# ML estimates for real and hypothetical materials (not calculations)

With ML-DFT (r2SCAN), we obtain for Mn2Nb4Si5 [Ibam] a predicted band gap of 0.00 eV. Calculations on Ir2Ti3Zn3 [P-62m] with ML-DFT (r2SCAN) yield a predicted band gap of 0.00 eV. Calculations on Au6CrGa [P4/mmm] with ML-DFT (r2SCAN) yield a predicted band gap of 0.00 eV. Calculations on Br4LiV [Pmma] with ML-r2SCAN+rVV10 yield a predicted band gap of 0.65 eV. With ML-r2SCAN+U, we obtain for LiMo2O8Y [I-4] a predicted band gap of 3.56 eV. Calculations on CoSi3Tb [I4mm] with ML-DFT (r2SCAN) (remark: 4f levels left out) yield a predicted band gap of 0.00 eV. Calculations on AgIr5Sc6 [Immm] with ML-DFT (r2SCAN) yield a predicted band gap of 0.00 eV. Calculations on Ag3InPt15Ru2Sn [I-43m] with ML-DFT (r2SCAN) yield a predicted band gap of 0.00 eV. With ML-DFT (r2SCAN), we obtain for V5Ru6Zn [Cmmm] a predicted band gap of 0.00 eV. With ML-r2SCAN+rVV10, we obtain for Ag3Co2Sc [P6/mmm] a predicted band gap of 0.00 eV. With ML-DFT (r2SCAN), we obtain for IrTa2Ti2 [I4/mmm] a predicted band gap of 0.00 eV. With ML-r2SCAN+U, we obtain for BaNbNiO6Sm [P1] (remark: 4f levels left out) a predicted band gap of 3.54 eV.